# A fitted model's guesses for real and hypothetical materials (not simulated directly)

With ML-r²SCAN+U, we obtain for Mn2NiO6 [P4_2/mnm, no. 136] an ωp of 1.3 eV.